Estimates, from a fitted model

Columns: ML-estimated melting point T_m [K]; ML-estimated Debye θ [K]; ML-estimated enthalpy of formation [eV/atom]; ML-estimated bulk modulus [GPa]
Na3PrCl6 (No. 225): 865 230 -2.33 21.7
Gd2PS: 2418 300 -2.05 87
Br4WO: 516 130 -0.96 15.8
LiLuO2: 2225 410 -3.23 110
Br3CaK: 916 180 -2.27 18.5
RbCaCl3: 1032 230 -2.62 23.7
LuTb7O12: 2523 390 -3.86 149
MgCd2I6: 748 130 -0.86 19.0
ErMnPd4: 1642 280 -0.70 146
CeHf3: 1844 190 -0.06 77
K3ErS3: 1310 240 -1.77 29.9
Na3CrClO4: 941 320 -1.98 31.9
CuBi(AsSe3)2: 766 180 -0.19 33.3
ZrPd2Pb: 1624 180 -0.68 126
Ho2Se3 (No. 11): 1913 230 -2.10 60
VBr3O: 392 140 -1.22 10.9
I18Rb6Te2Zr: 800 110 -0.98 12.4
K2Te2O7: 1189 370 -1.48 69
SnHgF4: 620 190 -2.17 30.4
LaP5O14 (No. 1): 1049 410 -2.66 52
PO12: 258 240 -0.26 9.9
GdB: 1845 330 -0.47 78
EuSn2: 1208 190 -0.66 44.8
K2LiSb (No. 194): 965 210 -0.56 16.8